GeW2O7 in Pa-3 by ML-r2SCAN -> predicted band gap 2.97 eV
Ca3Rh2H12 in P-3m1 by ML-r2SCAN -> predicted band gap 3.00 eV
Hf3TiMnCr8Si3 in Pm-3m by ML-r2SCAN -> predicted band gap 0.00 eV
Al4BiRu2Rh4Pb in P1 by ML-r2SCAN -> predicted band gap 0.00 eV
MnV11N6H2 in Pm by ML-r2SCAN -> predicted band gap 0.00 eV
SrIrGe in P213 by ML-r2SCAN -> predicted band gap 0.00 eV
C4H9BrO2 in C2/c by ML-r²SCAN+rVV10 -> predicted band gap 5.12 eV
CsMo11Bi3 in P-3m1 by ML-r²SCAN+rVV10 -> predicted band gap 0.00 eV
CuTeAuSe3 in P4/nmm by ML-r²SCAN+rVV10 -> predicted band gap 0.00 eV
Ni2RhPt8 in P-1 by ML-r2SCAN -> predicted band gap 0.00 eV
Mg5RhIn2 in I4/mmm by ML-r2SCAN -> predicted band gap 0.00 eV
TiCu2In in Fm-3m by ML-PBEsol -> predicted band gap 0.00 eV
VIr5Al4 in P4/mmm by ML-revTPSS -> predicted band gap 0.00 eV
CuHgAuSnTe3Se in Cm by ML-r²SCAN+rVV10 -> predicted band gap 0.00 eV
Hf2O3Te in Pcca by ML-r²SCAN+rVV10 -> predicted band gap 1.38 eV
K3ZrVPbC13 in Pm by ML-r²SCAN+rVV10 -> predicted band gap 0.00 eV